Estimates from a network trained on simulations:

With ML-r2SCAN+rVV10 with HSE06 band edges, we obtain for a Mo(111) contact to monolayer ZrS2 (remark: this method failed a lab check) an n-type Schottky barrier height of 0.53 eV. Calculations on a Cd(0001) contact to monolayer TiS3 with ML-r2SCAN+rVV10 with HSE06 band edges (remark: this method failed a lab check) yield an n-type Schottky barrier height of 0.17 eV. With ML-r2SCAN+rVV10 with HSE06 band edges, we obtain for an Ag(110) contact to monolayer WSe2 (remark: this method failed a lab check) an n-type Schottky barrier height of 0.49 eV. Calculations on a Sb(0001) contact to monolayer PtTe2 with ML-r2SCAN+rVV10 with HSE06 band edges (remark: this method failed a lab check) yield an n-type Schottky barrier height of 0.41 eV. With ML-r2SCAN+rVV10 with HSE06 band edges, we obtain for monolayer MoSe2 on 1T-TaS2 (remark: this method failed a lab check) an n-type Schottky barrier height of 1.27 eV. Calculations on a Fe(100) contact to monolayer WSSe (S side down) with ML-r2SCAN+rVV10 with HSE06 band edges (remark: this method failed a lab check) yield an n-type Schottky barrier height of 0.44 eV. With ML-r2SCAN+rVV10 with HSE06 band edges, we obtain for a Mg(10-10) contact to monolayer ZrS3 (remark: this method failed a lab check) an n-type Schottky barrier height of 0.05 eV. With ML-r2SCAN+rVV10 with HSE06 band edges, we obtain for monolayer GeSe on Sn(101) (remark: this method failed a lab check) an n-type Schottky barrier height of 0.93 eV. With ML-r2SCAN+rVV10 with HSE06 band edges, we obtain for a Td-WTe2 contact to monolayer MoTe2 (remark: this method failed a lab check) an n-type Schottky barrier height of 0.97 eV. Calculations on a VSe2 contact to monolayer PdSe2 with ML-r2SCAN+rVV10 with HSE06 band edges (remark: this method failed a lab check) yield an n-type Schottky barrier height of 1.44 eV. With ML-r2SCAN+rVV10 with HSE06 band edges, we obtain for monolayer MoSSe (S side down) on WSi2(110) (remark: this method failed a lab check) an n-type Schottky barrier height of 0.44 eV. With ML-r2SCAN+rVV10 with HSE06 band edges, we obtain for a ZrSiS contact to monolayer ZrNCl (remark: this method failed a lab check) an n-type Schottky barrier height of 0.34 eV. With ML-r2SCAN+rVV10 with HSE06 band edges, we obtain for a HfSiS contact to monolayer PtTe2 (remark: this method failed a lab check) an n-type Schottky barrier height of 0.82 eV. Calculations on a ZrSiSe contact to monolayer MoTe2 with ML-r2SCAN+rVV10 with HSE06 band edges (remark: this method failed a lab check) yield an n-type Schottky barrier height of 1.16 eV. Calculations on monolayer Bi2Te3 on Cd(0001) with ML-r2SCAN+rVV10 with HSE06 band edges (remark: this method failed a lab check) yield an n-type Schottky barrier height of -0.80 eV. With ML-r2SCAN+rVV10 with HSE06 band edges, we obtain for monolayer PbI2 on PdTe2 (remark: this method failed a lab check) an n-type Schottky barrier height of 0.51 eV. Calculations on a Ru(0001) contact to monolayer ZrS3 with ML-r2SCAN+rVV10 with HSE06 band edges (remark: this method failed a lab check) yield an n-type Schottky barrier height of 0.19 eV. With ML-r2SCAN+rVV10 with HSE06 band edges, we obtain for monolayer MoSe2 on NbSe2 (remark: this method failed a lab check) an n-type Schottky barrier height of 1.63 eV. With ML-r2SCAN+rVV10 with HSE06 band edges, we obtain for monolayer Sb2Te3 on ZrSiTe (remark: this method failed a lab check) an n-type Schottky barrier height of 0.39 eV. Calculations on an Ir(110) contact to monolayer HfS2 with ML-r2SCAN+rVV10 with HSE06 band edges (remark: this method failed a lab check) yield an n-type Schottky barrier height of 0.60 eV. With ML-r2SCAN+rVV10 with HSE06 band edges, we obtain for an In(101) contact to monolayer ZrSe3 (remark: this method failed a lab check) an n-type Schottky barrier height of 0.36 eV. With ML-r2SCAN+rVV10 with HSE06 band edges, we obtain for monolayer SnSe on Sn(100) (remark: this method failed a lab check) an n-type Schottky barrier height of 0.72 eV. With ML-r2SCAN+rVV10 with HSE06 band edges, we obtain for an AuIn2(111) contact to monolayer WS2 (remark: this method failed a lab check) an n-type Schottky barrier height of 0.56 eV. Calculations on a Pb(110) contact to monolayer PdSe2 with ML-r2SCAN+rVV10 with HSE06 band edges (remark: this method failed a lab check) yield an n-type Schottky barrier height of 0.66 eV.